Calculated results with some random noise added

- monoclinic HfO2 (space group P21/c), strontium atom occupying a hafnium site next to an extra, interstitial copper atom: approximate HSE06 thermodynamic +2/+1 level above the valence band 0.46 eV
- corundum (Al2O3), Zr on the Al site next to Zr on the Al site: approximate HSE06 reaction energy gain for Zr_Al(+1) + Zr_Al(+1) → Zr_Al–Zr_Al(+2) -0.29 eV